According to ML-r2SCAN+rVV10 with HSE06 band edges, Fe (110) [Im-3m] on TiS2 (100) [P4_2/mnm] (remark: this method failed a lab check) has an electron barrier of 0.33 eV.
According to ML-r2SCAN+rVV10 with HSE06 band edges, Mo (110) [Im-3m] on Lu2Si2O7 (110) [C2/m] (remark: this method failed a lab check) has an electron barrier of 1.84 eV.